compound & theory & valence-band offset (AgAlSe$_{2}$ minus Ba$_{2}$ZrS$_{4}$) [eV] \\
\hline
I-42d AgAlSe2(110) on I4/mmm Ba2ZrS4(001) & ML-r²SCAN+rVV10 with HSE06 band edges & 0.46 \\